Compound  Symmetry  Case  Method  Remark  Result
silicon titanium yttrium oxynitride glass (Si₀.₆₃Ti₀.₂₂Y₀.₁₅O₁.₃₀₆N₀.₄₁₂)  -  -  ML-hybrid DFT (HSE06)  a learned potential made the glass  predicted electronic gap counting tail states 3.4 eV
KCaReO₅  Cmcm  -  ML-r2SCANh  without LO-TO splitting  highest phonon wavenumber at q = 0 (without LO–TO splitting) 964 cm⁻¹
amorphous La48S41Ti11 oxide  -  -  an ML model of a learned potential  -  density 4.6 g/cc
amorphous SiO2/HfO2 with an oxide layer of 75% Pm and 25% W  -  -  ML-DFT (r2SCAN)  a learned potential made the glass; this method failed a lab check; the HfO2 is largely crystalline  threshold voltage shift -0.40 V
Na9Sc6Sb5Te15  Pca21  -  ML-r2SCAN+rVV10  -  hole effective mass 0.6 m_e
amorphous Ti0.8Al0.2O1.9 on 4H-SiC  -  -  ML-r2SCAN with hybrid band edges  a learned potential made the glass; this method failed a lab check  conduction band discontinuity (Ti₀.₈Al₀.₂O₁.₉ relative to 4H-SiC) -0.3 eV
BiVO₄  I4₁/amd  Br incorporated on the O sublattice  ML-hybrid DFT (HSE06)  further charges may be stable  (+/0) level relative to the valence band maximum 2.4 eV
Au  Fm-3m  dilute Ge solute  ML-DFT (r2SCAN)  -  dissolution energy from the elemental solute 0.6 eV
Te₀.₄₈Ge₀.₂₅Si₀.₁₈As₀.₀₉ glass  -  -  ML-DFT (r2SCAN)  a learned potential made the glass  low-frequency dielectric constant 18
PbHf0.75Sn0.25O3/BaZrO3 on Ca0.5Pb0.5HfO3(001)  -  -  an ML model of a dielectric-dependent hybrid + SOC  this method failed a lab check  CBM of BaZrO₃ relative to PbHf₀.₇₅Sn₀.₂₅O₃ 0.9 eV
NaMg₄Ti  Pmma  (001) surface  ML-r2SCAN+rVV10  -  surface energy γ 0.5 J m⁻²
Pb₂SiO₄  P2₁/c  -  ML-DFT (r2SCAN)  -  electronic contribution to the dielectric constant 4.3
Si₀.₈₂Al₀.₁Sr₀.₀₈Ox glass  -  -  ML-r2SCAN with HSE06's shift  a learned potential made the glass; this method failed a lab check  predicted Tauc gap energy ET 7.0 eV
junction between InP and Hg₀.₃₁₂₅Zn₀.₅Mg₀.₁₈₇₅S₀.₅₆₂₅Te₀.₄₃₇₅, strained to In₀.₄₃₇₅Al₀.₅₆₂₅As (001)  -  -  ML-HSE06 + SOC  this method failed a lab check  VBM of InP relative to Hg₀.₃₁₂₅Zn₀.₅Mg₀.₁₈₇₅S₀.₅₆₂₅Te₀.₄₃₇₅ -0.1 eV
Hf₈Si₉BC₉N₁₇  Pnnm  -  ML-DFT (r2SCAN)  -  conduction-band effective mass 0.9 m_e
bcc Ta  -  Ge as a dilute alloying solute  ML-DFT (r2SCAN)  -  dissolution energy from the elemental solute -0.6 eV